formula; space group; method; remark; result
AlSb0.4375As0.5625/MgTe0.375Se0.625 heterojunction on GaAs(001); -; ML-HSE06 + spin-orbit coupling; -; predicted second layer's gap 2.11 eV
K(110) bonded to NiSi(111) (MnP type); -; ML-r2SCAN+rVV10; this method failed a lab check; contact angle 0 degrees
Sb(0001) bonded to BaO-ended BaSnO3(001) (cubic perovskite type); -; ML-r2SCAN+rVV10; this method failed a lab check; work of adhesion (at most twice the metal's surface energy) 0.365 J/m²
Au2Ru3PdMo2; P4/mmm, tetragonal; ML-r²SCAN; -; daylight through a 10 nm film 10.5 %
TaCrSeS3; C2/m, monoclinic; ML-r2SCAN+rVV10; -; mean phonon frequency 222 cm-1
NiMgNaAtO6; P312, trigonal; ML-r2SCAN+U; -; net magnetic moment 0.001 μB/atom
Cr3Fe3Na4Sb2O16; Cm, monoclinic; ML-r2SCAN+U; -; lead of parallel spins over the best other order -76 meV per magnetic atom
GaIn2Ge3; Amm2, orthorhombic; ML-r²SCAN; -; sunlight absorbed by an opaque piece 38.5 %